A15 molybdenum, single barium impurity atom by ML-r²SCAN => heat of solution with respect to the pure elemental solute 6.3 eV
LiFr₂NbS₄ [R3̄c, #167] by ML-r2SCAN+rVV10 => hole mass 2.2 m0
Al (110)/SnSe monolayer by ML-r2SCAN+rVV10 => rigid work of separation 1.0 J/m²
Fe9Co3Rh [P-4m2] by ML-r²SCAN => bulk modulus K 194 GPa
film of R3̄m BaTiF₆ (011̄2) on Pm3̄m SrHg (110), fit 4 by ML-r2SCAN+rVV10 (remark: this method failed a lab check) => work of separation (WoS) 1.0 J/m²
BiInS₂ [P2₁/m, #11] by ML-HSE => shear modulus of elasticity 16 GPa
MnNi/a-SiO₂ by ML-r²SCAN (remark: a learned potential made the glass; this method failed a lab check) => WF_eff 4.3 eV
Rb3Ba6Ta13Si2O44 [P4/mmm] by ML-r2SCAN+rVV10 (remark: without LO-TO splitting) => highest Γ-point phonon frequency 1045 cm^-1
NaCa2GaF8 [Cmmm] by ML-r²SCAN => static ε_r 6.3
Al₀.₁₂₅Ga₀.₈₇₅P/In₀.₁₂₅Ga₀.₈₇₅As₀.₆₈₇₅Sb₀.₃₁₂₅ heterostructure, coherently strained to (001)-oriented AlP by ML-HSE06 + SOC (remark: this method failed a lab check) => valence band offset ΔE_v (positive if lower in In₀.₁₂₅Ga₀.₈₇₅As₀.₆₈₇₅Sb₀.₃₁₂₅) -1.3 eV
Si0.34375Ge0.65625/Si0.65625Ge0.34375 on Si0.25Ge0.75(110) by ML-HSE06 + SOC (remark: this method failed a lab check) => valence band offset ΔE_v (positive if lower in Si₀.₆₅₆₂₅Ge₀.₃₄₃₇₅) 0.2 eV
Ti₄ScN₅ [I4/m, #87] by ML-r²SCAN => formation energy per atom -2.0 eV atom⁻¹
C₁₅H₁₂ClN₃O₄(010) slab [Cc, #9], from the bulk band edges by ML-HSE => E_vac − E_VBM 6.0 eV
Ti3TaIn2N2 [P3m1], (10-10) surface by ML-r²SCAN => surface energy 1.6 J/m²
MgScInSe₄ [I4̄, #82] by ML-r2SCAN and r2SCAN+rVV10 => static ε_r 9
Cs₄As₃Br₁₁F₂₀ [P1̄, #2] by ML-r2SCAN+rVV10 => hole mass 15 m0